Nb₂₉Al₅Te₂Mo₂Ir₆ in P3m1 was studied in ML-DFT (r2SCAN), where its shear modulus G equals 91 GPa. Within ML-r²SCAN+rVV10 with HSE06 band edges, a Ga_{Zn} center in ZnInGaS₄ in I4̄ (growth conditions giving the lowest defect formation energy) (remark: further charges may be stable) is found to have a midgap formation energy of -0.33 eV. BaSb₂I₈ in C2/m was studied in ML-hybrid DFT (HSE06), where its estimated bandgap equals 2.25 eV. Within ML-HSE06+SOC, the InAs–In₀.₆₈₇₅Ga₀.₃₁₂₅As₀.₆₈₇₅Sb₀.₃₁₂₅ heterointerface, pseudomorphic on In₀.₂₅Ga₀.₇₅As(001) (remark: this method failed a lab check) is found to have a ΔE_v (first layer relative to the second layer) of -0.34 eV.